Surrogate-model predictions

## cubic ZnS(110)/PtO2(100) interface
ML-r²SCAN+rVV10 results
work of separation: 1.2 J/m²